Estimated by a model fitted to DFT

When an extra, interstitial Na atom beside interstitial Cl in alpha-BeO is calculated with estimated HSE06, the pair binding energy at total charge +2 is -0.44 eV. When Ba at an Al site next to Br substituting for O in sapphire (Al2O3) is calculated with ML-HSE06 (remark: shallow levels aren't counted), the ε(+2/+1) above the valence band maximum is 0.94 eV.